ML-DFT (r2SCAN) predicts that FeCoPdPt6 [C2221, No. 20] has an average linear thermal expansion coefficient at 300 K of 10 10⁻⁶/K.

ML-RPBE gives the Hf2RuMo(110) surface [Fm-3m, No. 225] an energy of hydrogen adsorption with the revised Perdew–Burke–Ernzerhof (RPBE) functional of -1.0 eV.

ML-DFT (r2SCAN) gives Y2Th2Cu4WS10 [C2/m, No. 12] a high-frequency dielectric constant ε∞ of 9.

ML-r2SCAN+rVV10 with HSE06 band edges gives RbLaO2(10-14) (R-3m)/LaCuO2(01-12) (R-3m) a valence band offset ΔEv (positive if lower in LaCuO2) of -0.5 eV.